Machine-learning estimates, not calculations

## fcc Au(110) grown on ferroelectric orthorhombic ZrO₂(110)
ML-estimated r2SCAN+rVV10 results
remark: this method failed a lab check: work of separation
work of separation: 1.11 J/m2

## hexagonal Ti(0001) grown on grossite CaAl₄O₇(100)
ML-estimated r2SCAN+rVV10 results
remark: this method failed a lab check: work of separation
work of separation: 1.86 J/m2

## rhombohedral MgCN₂(01-12) grown on trigonal La₂O₃(0001)
ML-estimated r2SCAN+rVV10 results
work of separation: 1.02 J/m2

## tetragonal Sn(101) grown on trigonal MgAl₂C₂(0001)
ML-estimated r2SCAN+rVV10 results
remark: this method failed a lab check: work of separation
work of separation: 1 J/m2

## P63/mmc Ti2AlN(0001) on P63/mmc NiAs(10-11)
ML-estimated r2SCAN+rVV10 results
work of separation: 4.49 J/m2

## L12 NbIr₃(111) grown on hexagonal Hf₃Al₃C₅(0001)
ML-estimated r2SCAN+rVV10 results
work of separation: 4.49 J/m2

## P41212 Ti5Si4(101) on Pnma TiB(001)
ML-estimated r2SCAN+rVV10 results
work of separation: 4.23 J/m2

## tetragonal HgI₂(001) grown on monoclinic HgCdO₂(010)
ML-estimated r2SCAN+rVV10 results
work of separation: 0.34 J/m2

## tetragonal MnIr(112) grown on orthorhombic ScGe(001)
ML-estimated r2SCAN+rVV10 results
work of separation: 3.47 J/m2

## orthorhombic ZrGe₂(010) grown on tetragonal TiAl₃(001)
ML-estimated r2SCAN+rVV10 results
work of separation: 4.12 J/m2

## chalcopyrite AgAlTe₂(101) grown on trigonal BiPO₄(10-10)
ML-estimated r2SCAN+rVV10 results
work of separation: 0.76 J/m2

## tetragonal CoPt(001) grown on tetragonal ZnGeP₂(110)
ML-estimated r2SCAN+rVV10 results
remark: this method failed a lab check: work of separation
work of separation: 3.43 J/m2

## orthorhombic ZrSi(010) grown on monoclinic Cu₂SiSe₃(010)
ML-estimated r2SCAN+rVV10 results
remark: this method failed a lab check: work of separation
work of separation: 1.14 J/m2

## half-Heusler YPtSb(110) grown on rhombohedral KPrO₂(0001)
ML-estimated r2SCAN+rVV10 results
work of separation: 0.49 J/m2

## Pnma CaSnO3(001) on R-3c InF3(01-12)
ML-estimated r2SCAN+rVV10 results
work of separation: 1.81 J/m2

## Pnma NiSi(001) on Pm-3m LaZn(100)
ML-estimated r2SCAN+rVV10 results
work of separation: 2.97 J/m2

## hexagonal MoC(10-10) grown on hexagonal ScTe(10-13)
ML-estimated r2SCAN+rVV10 results
work of separation: 3.14 J/m2

## pyrite-type PdSb₂(100) grown on bcc Na(100)
ML-estimated r2SCAN+rVV10 results
work of separation: 1.15 J/m2

## Fm-3m LaSb(100) on Pnma GeS(100)
ML-estimated r2SCAN+rVV10 results
remark: this method failed a lab check: work of separation
work of separation: 0.66 J/m2

## tetragonal ZnSnAs₂(100) grown on tetragonal CdGeAs₂(100)
ML-estimated r2SCAN+rVV10 results
work of separation: 0.98 J/m2

## rosiaite-type PbSb₂O₆(11-20) grown on antifluorite Be₂C(111)
ML-estimated r2SCAN+rVV10 results
work of separation: 1.83 J/m2

## tetragonal BiOBr(001) grown on rhombohedral RbLaS₂(10-14)
ML-estimated r2SCAN+rVV10 results
work of separation: 0.32 J/m2

## tetragonal AgInS₂(110) grown on half-Heusler LiZnP(110)
ML-estimated r2SCAN+rVV10 results
work of separation: 1.37 J/m2

## cubic Mo₃Si(100) grown on monoclinic ScNbO₄(110)
ML-estimated r2SCAN+rVV10 results
remark: this method failed a lab check: work of separation
work of separation: 1.94 J/m2

## hexagonal Ti(0001) grown on 6H SiC(0001)A
ML-estimated r2SCAN+rVV10 results
remark: this method failed a lab check: work of separation
work of separation: 5.39 J/m2

## orthorhombic Bi₂TeO₅(100) grown on tetragonal Cu₂WS₄(001)
ML-estimated r2SCAN+rVV10 results
work of separation: 0.28 J/m2

## cubic SiC₂N₄(100) grown on tetragonal Ag₂BaGeS₄(001)
ML-estimated r2SCAN+rVV10 results
work of separation: 0.71 J/m2

## P63mc GaN(11-20) on Pnma CaSnO3(100)
ML-estimated r2SCAN+rVV10 results
work of separation: 1.77 J/m2

## orthorhombic SrSn(111) grown on orthorhombic W₂C(101)
ML-estimated r2SCAN+rVV10 results
work of separation: 2.63 J/m2

## P4/mmm TaRu(101) on I-42d ZnSnSb2(110)
ML-estimated r2SCAN+rVV10 results
remark: this method failed a lab check: work of separation
work of separation: 2.3 J/m2

## rock salt-structured KBr(110)/CuZn(110) interface
ML-estimated r2SCAN+rVV10 results
remark: this method failed a lab check: a work of adhesion's change between two substrates
work of separation: 0.37 J/m2

## cubic KTaO₃(100) grown on cubic ZnS(110)
ML-estimated r2SCAN+rVV10 results
work of separation: 0.4 J/m2